Estimates for ideal, clean interfaces

- Fm-3m YP(100) on I4/mcm Ta2Si(101): ML-r2SCAN+rVV10 separation work 2.31 J/m2
- C2/m CuAl(001) on Fd-3m PrPt2(100): ML-r2SCAN+rVV10 separation work 3.38 J/m2
- Pd(001) bonded to anatase-structured TiO2(001): ML-r2SCAN+rVV10 (remark: this method failed a lab check: a work of adhesion's change between two substrates) ideal work of separation (W_sep) 1.39 J/m2
- tetragonal Pt2Si(100) covered by tetragonal Co2B(101): ML-r2SCAN+rVV10 separation work 3.82 J/m2
- pyrochlore Bi2Ru2O7(111) covered by orthorhombic Y4C5(010): ML-r2SCAN+rVV10 separation work 3.81 J/m2
- F-43m TmNiSb(110) on P21/m Bi2In4S9(001): ML-r2SCAN+rVV10 separation work 1.58 J/m2
- I4/mcm Ta2Ni(211) on Fd-3m Si(100): ML-r2SCAN+rVV10 (remark: this method failed a lab check: work of separation) separation work 4 J/m2
- hexagonal YSF(10-10) covered by tetragonal TaAs(103): ML-r2SCAN+rVV10 (remark: this method failed a lab check: work of separation) separation work 0.44 J/m2
- cubic Rb2PtCl6(100) covered by cubic TiRu(100): ML-r2SCAN+rVV10 (remark: this method failed a lab check: work of separation) separation work 0.97 J/m2
- orthorhombic ZnCl2(010) covered by stannite-type Cu2CdGeTe4(001): ML-r2SCAN+rVV10 separation work 0.53 J/m2
- B1 NdTe(100) covered by hexagonal Hf(0001): ML-r2SCAN+rVV10 separation work 1.89 J/m2
- P21/m TaS3(10-2) on Fm-3m Co2MnSi(111): ML-r2SCAN+rVV10 separation work 2.25 J/m2